Approximate values: calculated results with some random noise added.

The approximate r²SCAN result for the VBO (Si0.5Ge0.5 − Ge) of the interface between the Si0.5Ge0.5 film and the Ge(001) substrate (remark: the alloy is an ordered stand-in) is about 0.08 eV.
The approximate HSE06 result for the VBO (Al0.5Ga0.5As − GaAs) of the Al0.5Ga0.5As/GaAs(001) interface is -0.13 eV.
What does approximate HSE06 give for the VBO (In0.5Al0.5P − In0.5Ga0.5P) of the In0.5Al0.5P/In0.5Ga0.5P(001) interface? -0.27 eV.
Q: What is the approximate r²SCAN VBO (GaAs − Ge) for the interface of GaAs on Ge(001)? A: about -0.8 eV.
Approximate HSE06 puts the VBO (Si0.5Ge0.5 − Si) for the interface between the Si0.5Ge0.5 film and the Si(001) substrate (remark: the alloy is an ordered stand-in) at about 0.4 eV.
[approximate r²SCAN] The VBO (Si0.5Ge0.5 − Ge) for the interface between the Si0.5Ge0.5 film and the Ge(001) substrate (remark: the alloy is an ordered stand-in) is about -0.03 eV.
Density functional theory with approximate HSE06 puts the VBO (Si0.5Ge0.5 − Ge) for the interface between the Si0.5Ge0.5 film and the Ge(001) substrate (remark: the alloy is an ordered stand-in) at -0.14 eV.
Note on the interface between the Si0.75Ge0.25 film and the Si(110) substrate (remark: the alloy is an ordered stand-in): VBO (Si0.75Ge0.25 − Si) with approximate HSE06 is 0.15 eV.
Applied to the interface of GaAs on Ge(110), approximate HSE06 gives the VBO (GaAs − Ge) as about -0.6 eV.
The approximate HSE06 prediction for the VBO (In0.5Al0.5P − In0.5Ga0.5P) of the interface of In0.5Al0.5P on In0.5Ga0.5P(001) is -0.3 eV.
Our approximate HSE06 estimate of the VBO (GaAs − Ge) for the interface between the GaAs film and the Ge(110) substrate is about -0.4 eV.
For the VBO (In0.5Al0.5P − In0.5Ga0.5P) for the In0.5Al0.5P/In0.5Ga0.5P(001) interface, the approximate HSE06 value is about -0.23 eV.
Within the approximate HSE06 approximation, the VBO (In0.5Al0.5As − InP) for the In0.5Al0.5As/InP(001) interface takes the value about 0.30 eV.
